Estimates for ideal, clean interfaces

surrogate r2SCAN+rVV10 run on Ir(100) on a TaB2(10-12) substrate finished: work per unit area to separate the interface into two free surfaces = 5.52 J/m²
surrogate r2SCAN+rVV10 run on I4/mmm NbPd3(001) on P6/mmm TaB2(0001) finished: work per unit area to separate the interface into two free surfaces = 5.44 J/m²